Estimates for ideal, clean interfaces

ML-r2SCAN+rVV10 run on Hf3Si2(100) deposited on BaAg5(10-10) finished: work of separation per unit area = 2.63 J m⁻²
ML-r2SCAN+rVV10 run on Zr5Te4(110) deposited on Nb3Si2(100) finished: work of separation per unit area = 1.93 J m⁻²
ML-r2SCAN+rVV10 run on Ir2Si(010) deposited on Li(100) finished: work of separation per unit area = 2.96 J m⁻²
ML-r2SCAN+rVV10 run on P-3m1 SrZn2As2(10-11) on Pnma Ca2GeO4(100) finished: work of separation per unit area = 0.78 J m⁻²
ML-r2SCAN+rVV10 run on SrSn2As2(0001) deposited on Pd(111) finished: work of separation per unit area = 2.25 J m⁻²
ML-r2SCAN+rVV10 run on ZrTe3(001) deposited on Sn(101) finished: work of separation per unit area = 0.59 J m⁻²
ML-r2SCAN+rVV10 run on P-6m2 WC(11-20) on R-3 CaSnO3(10-14) (remark: this method failed a lab check: work of separation) finished: work of separation per unit area = 2.19 J m⁻²
ML-r2SCAN+rVV10 run on Pm-3n Nb3Sn(110) on P4/nmm ZrSiSe(001) finished: work of separation per unit area = 1.89 J m⁻²
ML-r2SCAN+rVV10 run on Pnma PdSi(101) on P63/mmc ScTe(10-10) finished: work of separation per unit area = 1.03 J m⁻²
ML-r2SCAN+rVV10 run on CaF2(111) deposited on Na2HgO2(001) finished: work of separation per unit area = 0.41 J m⁻²
ML-r2SCAN+rVV10 run on Pt2Si(101) deposited on YCo5(10-10) finished: work of separation per unit area = 3.32 J m⁻²
ML-r2SCAN+rVV10 run on TaP(001) deposited on Sc2C(0001) finished: work of separation per unit area = 3.22 J m⁻²
ML-r2SCAN+rVV10 run on ThIr5(0001) deposited on PdTe2(0001) finished: work of separation per unit area = 2.77 J m⁻²
ML-r2SCAN+rVV10 run on Al(001)/TiSi-terminated Ti5Si3(0001) interface (remark: this method has passed no lab check, and failed one on pairs that react) finished: interface separation energy = 2.42 J m⁻²
ML-r2SCAN+rVV10 run on P4/mmm PdHg(101) on Fm-3m BaSe(100) (remark: this method failed a lab check: work of separation) finished: work of separation per unit area = 0.72 J m⁻²
ML-r2SCAN+rVV10 run on Ni(111)/YSi(111) interface (remark: this method has passed no lab check, and failed one on pairs that react) finished: interface separation energy = 3.37 J m⁻²
ML-r2SCAN+rVV10 run on hexagonal Co(0001) deposited on ScPd3(100) finished: work of separation per unit area = 3.6 J m⁻²
ML-r2SCAN+rVV10 run on Ni3Ge(111) deposited on Ta(100) finished: work of separation per unit area = 4.36 J m⁻²
ML-r2SCAN+rVV10 run on Os(0001)/TaSi2(0001) interface (remark: this method has passed no lab check, and failed one on pairs that react) finished: interface separation energy = 4.79 J m⁻²
ML-r2SCAN+rVV10 run on ScPd3(111) deposited on MgAg(111) finished: work of separation per unit area = 2.54 J m⁻²
ML-r2SCAN+rVV10 run on cubic ZnS(100) deposited on ε-GaSe(0001) finished: work of separation per unit area = 0.24 J m⁻²
ML-r2SCAN+rVV10 run on Pna21 ZnCl2(010) on P42/nmc HfO2(100) finished: work of separation per unit area = 1.07 J m⁻²
ML-r2SCAN+rVV10 run on Ag(111) on SrF2(110) (fluorite structure) (remark: this method failed a lab check: a work of adhesion's change between two substrates) finished: interface separation energy = 0.4 J m⁻²
ML-r2SCAN+rVV10 run on V3B2(100) deposited on MnAl(001) finished: work of separation per unit area = 5.19 J m⁻²